Estimated by a model fitted to DFT

## K2SnCl6(100) deposited on Ag2SeO4(001)
surrogate r²SCAN+rVV10 results
interface separation energy: 0.42 J/m²

## NiSb2(010) deposited on NbIr(110)
surrogate r²SCAN+rVV10 results
interface separation energy: 2.76 J/m²

## Ce(001)/AlF3(10−10)
surrogate r²SCAN+rVV10 results
remark: this method failed a lab check: a work of adhesion's change between two substrates
work of interfacial separation per unit area: 1.47 J/m²

## ScPt3(100) deposited on Sr2Ta2O7(010)
surrogate r²SCAN+rVV10 results
remark: this method failed a lab check: work of separation
interface separation energy: 1.34 J/m²

## AuSn(10-11) deposited on V(110)
surrogate r²SCAN+rVV10 results
interface separation energy: 3.1 J/m²

## SrHfO3(001) deposited on BaMgF4(010)
surrogate r²SCAN+rVV10 results
interface separation energy: 0.99 J/m²

## Au(001)/YTaO4(−111)
surrogate r²SCAN+rVV10 results
remark: this method failed a lab check: a work of adhesion's change between two substrates
work of interfacial separation per unit area: 0.69 J/m²

## NbO(100) deposited on Cr(110)
surrogate r²SCAN+rVV10 results
interface separation energy: 3.55 J/m²

## Nb3Sn(110) deposited on Ti2GaN(10-10)
surrogate r²SCAN+rVV10 results
interface separation energy: 2.9 J/m²

## Pa-3 RuTe2(100) on Cc Ga2Se3(010)
surrogate r²SCAN+rVV10 results
interface separation energy: 0.68 J/m²

## Mo2C(010) deposited on CoSi(111)
surrogate r²SCAN+rVV10 results
interface separation energy: 4.46 J/m²

## Mg(0001) deposited on ZnSnAs2(110)
surrogate r²SCAN+rVV10 results
remark: this method failed a lab check: work of separation
interface separation energy: 1.12 J/m²

## Hf2S(0001) deposited on TiH2(101)
surrogate r²SCAN+rVV10 results
interface separation energy: 2.76 J/m²

## P4/mmm MnAl(001) on P-3m1 TiTe2(0001)
surrogate r²SCAN+rVV10 results
interface separation energy: 1.42 J/m²

## P-3m1 PtTe2(0001) on Im-3m Na(110)
surrogate r²SCAN+rVV10 results
interface separation energy: 0.96 J/m²

## HfRu(100) deposited on MgSb2O6(100)
surrogate r²SCAN+rVV10 results
remark: this method failed a lab check: work of separation
interface separation energy: 4.69 J/m²

## PdGa(100) deposited on Ta2Se3(10-1)
surrogate r²SCAN+rVV10 results
interface separation energy: 0.84 J/m²

## rock-salt NbN(100) deposited on BaH2(011)
surrogate r²SCAN+rVV10 results
remark: this method failed a lab check: work of separation
interface separation energy: 1.3 J/m²

## CuPd(110)/Ta3N5(110)
surrogate r²SCAN+rVV10 results
remark: this method failed its lab check
work of interfacial separation per unit area: 1.82 J/m²

## GaP(110) deposited on Sr2B2O5(100)
surrogate r²SCAN+rVV10 results
interface separation energy: 0.7 J/m²

## MgSb2O6(001) deposited on CaMoO4(101)
surrogate r²SCAN+rVV10 results
interface separation energy: 1.43 J/m²

## AgCl(110) deposited on CaF2(110)
surrogate r²SCAN+rVV10 results
interface separation energy: 0.73 J/m²

## InVO4(010) deposited on BP(111)B
surrogate r²SCAN+rVV10 results
interface separation energy: 1.42 J/m²

## In(101)/Ta3N5(110)
surrogate r²SCAN+rVV10 results
remark: this method failed its lab check
work of interfacial separation per unit area: 0.9 J/m²